Machine-learning estimates, not calculations

Within ML-r²SCAN+rVV10, a Fm-3m AcH2(111)/Pnma Pt2Ge3(100) stack is found to have a work per unit area to separate the interface into two free surfaces of 2.13 J/m^2.
Within ML-r²SCAN+rVV10, Fm-3m TiC(100) on Pm-3m CsPbBr3(100) (remark: this method failed a lab check: work of separation) is found to have a work per unit area to separate the interface into two free surfaces of 0.59 J/m^2.
Within ML-r²SCAN+rVV10, a Fm-3m NdSb(100)/P-3m1 Ni2In3(01-11) stack is found to have a work per unit area to separate the interface into two free surfaces of 1.22 J/m^2.
P-3m1 TiSe2(0001) on R-3m GeSb2Te4(0001) was studied in ML-r²SCAN+rVV10 (remark: this method failed a lab check: work of separation), where its work per unit area to separate the interface into two free surfaces equals 0.29 J/m^2.
a C2/m TaAs2(20-1)/Fm-3m NiSi2(111) stack was studied in ML-r²SCAN+rVV10, where its work per unit area to separate the interface into two free surfaces equals 1.71 J/m^2.
Within ML-r²SCAN+rVV10, R-3m PtTe(0001) on Pmmn Cu3Sn(001) is found to have a work per unit area to separate the interface into two free surfaces of 0.77 J/m^2.
an I4/mmm Pt2Si(101)/Fm-3m Li2Te(111) stack was studied in ML-r²SCAN+rVV10 (remark: this method failed a lab check: work of separation), where its work per unit area to separate the interface into two free surfaces equals 0.99 J/m^2.
a P6_3/mmc Mg(0001)/I4/mmm MoSi2(101) stack was studied in ML-r²SCAN+rVV10, where its work per unit area to separate the interface into two free surfaces equals 2.22 J/m^2.